formula, symmetry, method, result
La8FeIr4Pd, Pm, ML-r²SCAN, plasma frequency 1.93 eV
CuNi14V, "P4/mmm, tetragonal", ML-r²SCAN, plasma frequency 3.68 eV
ordered VW0.5Mo0.5, "F-43m, cubic", ML-r²SCAN, plasma frequency 7.43 eV
Cr2Ga2Ti, "Cmcm, orthorhombic", ML-r²SCAN, plasma frequency 2.66 eV
Al4GaPd7Sc2, "Cmmm, orthorhombic", ML-r²SCAN, plasma frequency 5.01 eV
BaPd2Ag3, P6/mmm, ML-r²SCAN, plasma frequency 4.84 eV
Ba4GePt3, "Pmm2, orthorhombic", ML-r²SCAN, plasma frequency 2.38 eV
CaRu2B2O, I4/mmm, ML-r²SCAN, plasma frequency 4.20 eV
Co2Ge12Ir10La3Sr3, "Pmm2, orthorhombic", ML-r²SCAN, plasma frequency 2.71 eV
B6Zr5, "Cmmm, orthorhombic", "ML-r²SCAN, from the Fermi surface", ⟨ωp⟩ 4.10 eV
AgAl4IrLi2, "Amm2, orthorhombic", ML-r²SCAN, plasma frequency 5.46 eV
Y2Mg8Al2Tl3, C2/m, ML-r²SCAN, plasma frequency 3.54 eV
YSnZnSi2, I-4m2, ML-r²SCAN, plasma frequency 5.20 eV
BiCuSe3, "C2/m, monoclinic", ML-r²SCAN, unscreened plasma frequency ωp from the r²SCAN functional 1.93 eV
HgTb2Te, "Cmcm, orthorhombic", ML-r²SCAN+rVV10, plasma frequency 3.07 eV
Si2Au5As3, Ibam, ML-r²SCAN, plasma frequency 2.49 eV
Nb7Ni6Pd9Zr, "Cmce, orthorhombic", ML-r²SCAN, plasma frequency 2.97 eV
Rh2SbSc, "P4/mmm, tetragonal", ML-r²SCAN, plasma frequency 4.66 eV
GaNbZn, "P4/nmm, tetragonal", ML-r²SCAN, plasma frequency 3.00 eV
Sc2Ru3FeP4, P-4m2, ML-r²SCAN, plasma frequency 2.98 eV
IrOSrW, "Pmmm, orthorhombic", ML-r²SCAN, plasma frequency 4.89 eV
Au3Mg2SnSr3, "Amm2, orthorhombic", ML-r²SCAN, plasma frequency 3.44 eV
Y3FeBi3, C2/m, ML-r²SCAN, unscreened plasma frequency ωp from the r²SCAN functional 1.21 eV
Pt2Sc3Zn3, "P-62m, hexagonal", ML-r²SCAN, plasma frequency 4.14 eV
GaMg5, "Cm, monoclinic", ML-r²SCAN, plasma frequency 6.62 eV
Fe12CuPd8Rh3, Cmc21, ML-r²SCAN, plasma frequency 4.54 eV
FeTa, "Fm-3m, cubic", "ML-r²SCAN, from the Fermi surface", ⟨ωp⟩ 5.29 eV
BaB2C4, Cmcm, ML-r²SCAN, plasma frequency 2.75 eV
OS3V2, "C2/m, monoclinic", ML-r²SCAN+rVV10, plasma frequency 1.26 eV
Ag3Ba4Pd, "Pmm2, orthorhombic", ML-r²SCAN, plasma frequency 3.19 eV
Cu8Al2Si, C2/m, ML-r²SCAN, plasma frequency 7.17 eV
OsRuW, "Ama2, orthorhombic", "an ML model of the bands' velocities (r²SCAN, with PBEsol's spin-orbit correction)", unscreened plasma frequency ωp from the r²SCAN functional 4.79 eV